Estimates, from a fitted model

Each compound, then its ML-estimated band gap [electron-volts]
Nb2GeTe4 | 0.23
Li2In4GeSe3S6 | 2.66
KBi3O5 | 2.77
K2Fe2Re3N4Cl8 | 1.79
Sn0.8Co0.2O2 | 2.96
CuGa0.27In0.73Te2 | 1.07
GeO0.45Se0.55 | 1.58
AlAgGeTe4 | 0.95
HgSe3 | 1.53
CrC2(ON)2 | 3.24
BaTm6Si7O24 | 6.87
C4H19Cu19Hg7N4Se19 (Cmcm, #63) | 1.62
K4MnSb2S8 | 1.94
AgBiS0.98O0.02Se | 0.68
KMgH4SeO6F | 5.80
Bi2Se1.6Te1.4 | 0.24
Ne0.9O0.1 | 13.44
Zr0.9Ti0.1S2 | 1.52
EuS2 | 1.57
Ag2CdSiTe4 (I-4) | 1.43
Cu2CdSiSe4 | 1.93
TlCo0.9Cu0.1F3 (Pm-3m, #221) | 3.59
Na2Zn3(GeS4)2 | 3.18
LaZnPO0.5Se0.5 | 1.55